Machine-learning estimates, not calculations

When Cl on As's site next to Y on Ga's site in zinc-blende GaAs [F-43m] is calculated with estimated HSE06, the pair binding energy for Cl_As (q = +1) + Y_Ga (q = 0) ⇌ (Cl_As-Y_Ga) (q = +1) (energy cost of separating the pair) is 0.52 eV.
When the C–Cr complex (C_O–Cr_i) in o-HfO2 [Pca21] is calculated with ML-predicted HSE06 (remark: shallow levels aren't counted), the E_CBM - E(8+/6+) is 4.2 eV.
We ran ML-estimated HSE06 on the vacancy–Cr complex (V_N–Cr_i) in BN [F-43m] (remark: shallow levels aren't counted) and found that its E(3+/2+) - E_VBM is 0.8 eV.
We ran ML-predicted HSE06 on the Si–Cl complex (Si_Ge–Cl_i) in α-quartz GeO2 [P3121] and found that its pair binding energy for Si_Ge (q = 0) + Cl_i (q = +1) ⇌ (Si_Ge-Cl_i) (q = +1) (energy cost of separating the pair) is 0.24 eV.
We ran estimated HSE06 on the F–Fe complex (F_O–Fe_Al) in alpha-Al2O3 and found that its pair binding energy for neutral defects (energy cost of separating the pair) is 4.64 eV.
We ran surrogate HSE06 on the P–Re complex (P_N–Re_Ga) in hexagonal GaN and found that its pair binding energy for neutral defects (energy cost of separating the pair) is 0.51 eV.
We ran surrogate HSE06 on Sr migration by the interstitial mechanism in C [Fd-3m] (diamond-cubic, charge +2) and found that its migration barrier is 2.84 eV.
We ran surrogate HSE06 on the Be–P complex (Be_Al–P_Al) in wurtzite AlN [P63mc] (remark: shallow levels aren't counted) and found that its E(-/3-) - E_VBM is 5.39 eV.
We ran ML-predicted HSE06 on the Ga–Cl complex (Ga_W–Cl_i) in 2H-WSe2 and found that its pair binding energy for Ga_W (q = -2) + Cl_i (q = +1) ⇌ (Ga_W-Cl_i) (q = -1) (energy cost of separating the pair) is 1.4 eV.
We ran estimated HSE06 on Li on Al's site next to P on Al's site in zinc-blende AlAs [F-43m] and found that its pair binding energy for Li_Al (q = -2) + P_Al (q = 0) ⇌ (Li_Al-P_Al) (q = -2) (energy cost of separating the pair) is 0.29 eV.
We ran estimated HSE06 on B interstitial migration in rock-salt MgO (q = +1) and found that its migration barrier is 1.88 eV.
We ran ML-predicted r2SCAN on W migration by the interstitial mechanism in SnO [P4/nmm] (tetragonal, charge +2) and found that its migration barrier is 1.2 eV.
When Ba interstitial migration in ordered zinc-blende InGaAs2 (q = +2) is calculated with estimated r2SCAN, the migration barrier is 1.22 eV.
We ran surrogate HSE06 on the Ag–H complex (Ag_Hf–H_i) in HfZrO4 [Pc] (atomically ordered alloy) and found that its pair binding energy for neutral defects (energy cost of separating the pair) is 5.18 eV.
When the In–In complex (In_Si–In_Si) in β-Si3N4 is calculated with ML-HSE06 (remark: shallow levels aren't counted), the E(-/2-) - E_VBM is 1.36 eV.
When the Al–H complex (Al_Cd–H_i) in zinc-blende CdTe is calculated with ML-predicted HSE06 (remark: shallow levels aren't counted), the E(2+/0) - E_VBM is 0.85 eV.
When W on Zn's site next to interstitial O in ZnTe [F-43m] is calculated with ML-HSE06 (remark: shallow levels aren't counted), the E(2+/+) - E_VBM is 0.51 eV.
When Zr interstitial migration in wurtzite ZnO (q = +2) is calculated with ML-estimated r2SCAN, the migration barrier is 1.14 eV.
We ran ML-HSE06 on the F–Mn complex (F_C–Mn_i) in 4H-SiC and found that its pair binding energy for F_C (q = +1) + Mn_i (q = +2) ⇌ (F_C-Mn_i) (q = +3) (energy cost of separating the pair) is 0.38 eV.
When the N–F complex (N_Ge–F_i) in diamond-cubic Ge [Fd-3m] is calculated with ML-estimated HSE06, the pair binding energy for N_Ge (q = +1) + F_i (q = -1) ⇌ (N_Ge-F_i) (q = 0) (energy cost of separating the pair) is 1.13 eV.
When Se on O's site next to interstitial Mn in beta-Ga2O3 [C2/m] is calculated with estimated HSE06, the pair binding energy for Se_O (q = 0) + Mn_i (q = +3) ⇌ (Se_O-Mn_i) (q = +3) (energy cost of separating the pair) is 0.08 eV.
When diffusion of Zr-site Ca via Zr vacancies in tetragonal ZrO2 (q = -6) is calculated with ML-estimated r2SCAN, the migration barrier is 2.94 eV.
When substitutional Mg on the In site complexed with vanadium at an interstitial site in bixbyite In2O3 [Ia-3] is calculated with surrogate HSE06 (remark: shallow levels aren't counted), the E(2+/+) - E_VBM is 2.52 eV.
When F on P's site next to Li on Ga's site in zinc-blende GaP [F-43m] is calculated with surrogate HSE06, the pair binding energy for Fermi energy at the valence band edge (energy cost of separating the pair) is 1.98 eV.